{"compound": "TiFeSi", "space_group": "Ima2, no. 46", "system": "point defect V_Ti^{×}, μ_Ti at the Ti-rich limit", "method": "ML-r2SCAN", "formation energy [eV]": 3.50}
{"compound": "HfCuB2", "space_group": "P4/nmm, no. 129", "system": "point defect V_Cu^{×}, μ_Cu at the Cu-rich limit", "method": "ML-r2SCAN", "formation energy [eV]": 1.12}
{"compound": "LiBa2IrO6", "space_group": "Fm-3m, no. 225", "system": "point defect V_O^{×}, μ_O at the O-rich limit", "method": "ML-r2SCAN", "formation energy [eV]": 0.78}
{"compound": "Y2Hf2N3", "space_group": "R-3m, no. 166", "system": "point defect V_N^{×}, μ_N at the N-rich limit", "method": "ML-r2SCAN", "formation energy [eV]": 4.36}
{"compound": "neodymium pyrogermanate", "space_group": "P4_12_12, no. 92", "system": "point defect V_O^{×}, μ_O at the O-rich limit", "method": "ML-r2SCAN", "formation energy [eV]": 3.59}
{"compound": "NiNb3Se6", "space_group": "P6_322, no. 182", "system": "point defect V_Ni^{×}, μ_Ni at the Ni-rich limit", "method": "ML-r2SCAN", "formation energy [eV]": 0.44}
{"compound": "K3GeBS5", "space_group": "P-1", "system": "neutral S vacancy, S-rich", "method": "ML-r²SCAN+rVV10", "formation energy [eV]": 1.55}
{"compound": "Fe5Co6Ge2Pt3", "space_group": "P-62m, no. 189", "system": "point defect V_Co^{×}, μ_Co at the Co-rich limit", "method": "ML-r2SCAN", "formation energy [eV]": 0.86}